Surrogate-model predictions

Calculations on P substituting for O paired with a N atom at an interstitial site in α-Al2O3 with ML-predicted HSE06 (remark: shallow levels aren't counted) yield a (+2/+1) level measured from the valence band maximum of 2.8 eV.
Calculations on a vacancy on the Hf sublattice and Si occupying one O site on neighbouring sites in monoclinic HfO2 with estimated HSE06 (remark: shallow levels aren't counted) yield a -2/-4 level, VBM-referenced of 4.28 eV.
Calculations on Li on Zr's site next to Y on Zr's site in monoclinic ZrO2 (P21/c) with ML-estimated HSE06 (remark: shallow levels aren't counted) yield a -2/-4 ionization level above the VBM of 2.06 eV.
With ML-predicted HSE06, we obtain for one Na atom in an interstitial position as a nearest neighbour of a single O atom replacing Si in diamond cubic Si (Fd-3m) (remark: shallow levels aren't counted) an energy of the +1/0 transition above the valence band top of 0.66 eV.
Calculations on a V_N vacancy beside Te substituting for N in wurtzite GaN (P63mc) with estimated HSE06 (remark: shallow levels aren't counted) yield a transition level above valence band (+2/+1) of 2.33 eV.
With ML-predicted HSE06, we obtain for As on N's site next to interstitial N in wurtzite AlN (P63mc) (remark: shallow levels aren't counted) a transition level above valence band (+4/+3) of 0.25 eV.